Estimates, from a fitted model

# ML-estimated thermal conductivity [W/(m K)]; ML-estimated volume per atom [Å³]; ML-estimated formation enthalpy [eV/atom]
Cd₃GeS₅ 1.76, 23.4, -0.68
As0.75P0.25 5.8, 21.5, -0.01
Cu3GeP7 4.22, 17.32, -0.17
KY0.84Eu0.16F4 2.74, 15.07, -3.99
Ge₀.₇₅SeSn₀.₂₅ 0.84, 24.2, -0.33
cubic Er₀.₀₅Lu₀.₉₅S (Fm3̄m) 24.8, 19.22, -2.17
Er₀.₂La₀.₈Cl₃ 1.03, 26.4, -2.75
Bi₆CuGe₃O₁₆ 1.65, 14.47, -1.50
Be3As2 16.2, 14.31, -0.28
Fe₀.₇Sb₁.₃O₄ 12.5, 11.35, -1.63
Cs₅SnAs₃ 0.53, 40.9, -0.57
La2EuO4 2.03, 16.60, -3.59
Cs2RbBiCl6 0.381, 35.9, -1.79
ZnPb₂Ga₂S₆ 0.87, 23.2, -0.77
MnReS₄ 7.4, 18.27, -0.66
CuBiS₀.₉₄O₀.₀₆Cl₂ 0.76, 21.7, -0.72